{"compound": "Cs2SrNp2O7", "space_group": "I4/mmm", "method": "ML-hybrid DFT (HSE06)", "predicted band gap [eV]": 2.70}
{"compound": "GaAlSb2", "space_group": "I-42d", "method": "ML-HSEsol", "formation energy [eV atom⁻¹]": -0.23}
{"compound": "Ni3GeO5", "space_group": "#162", "system": "at 300 K", "method": "ML-r2SCAN+U", "isotopically pure lattice thermal conductivity [W/(m K)]": 17.0}
{"compound": "Ho2Sc2S5", "space_group": "#12", "method": "ML-hybrid DFT (HSE06)", "remark": "4f levels left out", "predicted band gap [eV]": 0.00}